A fitted model's guesses for known or invented materials

ML-DFT-r2SCAN predicts that Na8SiP4 (space group P-6m2) (at 300 K) has a phonon frequency below which 90% of the heat is carried of 143 cm^-1. ML-DFT-r2SCAN gives orthorhombic LaSc18Zn5GaPd7 (space group Imm2) an E_coh (SOC) of 4.14 eV atom⁻¹. ML-DFT-r2SCAN gives monoclinic PtIrSn6 (space group C2/m) a maximum plasma frequency of 3.83 eV. ML-r2SCAN shifted to the HSE06 gap gives tetragonal MgPdCl4 (space group I4/mcm) a refractive index at 589 nm for light polarized along c of 2.10. ML-DFT-r2SCAN predicts that Sr2Pt6SiP (space group I4/mmm) has a density of states at the Fermi level of 0.325 per eV per atom. ML-DFT-r2SCAN predicts that tetragonal LiNd2As2 (space group P4/mbm) has a ρλ along the worst axis of 52 ×10⁻¹⁶ Ω m². ML-DFT-r2SCAN gives tetragonal Pr2CdO4 (space group I4/mmm) (absolute temperature 300 K) a heat-capacity-weighted anharmonic linewidth-to-frequency ratio in percent of 4.59. ML-DFT-r2SCAN predicts that monoclinic BiGaY2S6 (space group P21/m) (absolute temperature 300 K) has a median τ of heat-carrying phonons of 15.5 ps. ML-DFT-r2SCAN gives CaNb2Cu9 (space group R-3m) a ρλ along the worst axis of 17.5 ×10⁻¹⁶ Ω m². ML-r2SCAN+rVV10 predicts that monoclinic Zr3Mo2WO12 (space group P2/c) has a net magnetization of 0.000 μB/atom. ML-DFT-r2SCAN predicts that tetragonal SrIrGe2As (space group I4mm) has an interband ε2 at 1 eV of 30.5. ML-DFT-r2SCAN predicts that orthorhombic YTi3Bi4 (space group Fmmm) has a volume-normalised absorption cross-section of a small spherical particle in water over 700–1350 nm of 4.16 μm²/μm³.